ML estimates for real and hypothetical materials (not simulated directly):

ML-r²SCAN gives the (110) face of Gd2GeO5 (Pnma) an ionization energy of 6.1 eV.